Machine-learning estimates for materials that may not exist (not simulated directly):

Fe(110) on MgO(110) (rock salt structure) | ML-r2SCAN+rVV10 with HSE06 band edges | electron barrier 2.78 eV
Ta(110) on GeO2(101) (rutile structure) | ML-r2SCAN+rVV10 with HSE06 band edges | electron barrier 0.37 eV
Pt3Sn(111) on SnO2-terminated BaSnO3(001) (cubic perovskite structure) | ML-r2SCAN+rVV10 with HSE06 band edges | electron barrier 0.58 eV
Co(0001) on AlF3(10−10) (rhombohedral trifluoride structure) | ML-r2SCAN+rVV10 with HSE06 band edges | electron barrier 2.87 eV
Pt(001) on NaTaO3(010) (orthorhombic perovskite structure) | ML-r2SCAN+rVV10 with HSE06 band edges | electron barrier 1.13 eV
Al(111) on CaWO4(112) (scheelite structure) | ML-r2SCAN+rVV10 with HSE06 band edges | electron barrier 0.84 eV
Bi(0001) on Hf-ended SrHfO3(010) (orthorhombic perovskite structure) | ML-r2SCAN+rVV10 with HSE06 band edges | electron barrier 3.12 eV
La(111) on Li2O(111) (antifluorite structure) | ML-r2SCAN+rVV10 with HSE06 band edges | electron barrier 3.46 eV